# Surrogate-model predictions for materials that may not exist (not first-principles results)

At the ML-r2SCAN+rVV10 level, ZnGdFrSe3 (Cmcm, no. 63) shows a shear modulus of 17 GPa. According to ML-r2SCAN, Nb3ZnNi2PdRu3 (P4) has a shear modulus of 90 GPa. At the ML-r2SCAN level, LiMg2Zr3Ir5 (P-1) shows a shear modulus of 67 GPa. According to ML-r2SCAN, Mg2Zn (Pnma) has a shear modulus of 22 GPa.